Estimates for ideal, clean interfaces

Formula, Method, Ideal work of separation (W_sep) [J m⁻²]
Fd-3m ZrW2(100) on Fm-3m ZrB12(100), ML-predicted r2SCAN+rVV10, 6.13
I-42d AgGaS2(101) with a P4/nmm LaOBr(001) overlayer, ML-predicted r2SCAN+rVV10, 0.23